Output of a DFT surrogate for real and hypothetical materials (not first-principles results).

[ML-r2SCAN+rVV10] rhombohedral Mg3Lu2O6 (R3m): shear modulus = 66 GPa
[ML-r2SCAN+rVV10 with HSE06 band edges] trigonal praseodymium(III) oxide (0001) covered by cubic HfMo2(110) (remark: this method failed a lab check; 4f levels left out): electron barrier = 1.31 eV
[ML-r2SCAN+rVV10] single-layer lead iodide on a ruthenium(0001) electrode: unrelaxed work of separation = 0.71 J/m²
[an ML model of a dielectric-dependent hybrid with spin–orbit coupling] KTaO3/Ba0.5Pb0.5TiO3 on KTaO3(001) (remark: this method failed a lab check): hole barrier from the first layer into the second = -0.95 eV
[ML-r2SCAN+rVV10] orthorhombic ZnLi2F4 (Pmn2_1), (230)-oriented surface, from the bulk band edges: ionization energy = 8.21 eV
[ML-r2SCAN+U] orthorhombic CrMgSi2O6 (Pbca): hole mass = 20.6 m_e
[ML-r2SCAN+rVV10 with HSE06 band edges] Immm Li2PdO2(001) on Fm-3m NaBr(100): valence offset (film less substrate) = 1.59 eV
[ML-r2SCAN] trigonal ZrYSbO6 (P-31c): electron effective mass = 0.85 electron masses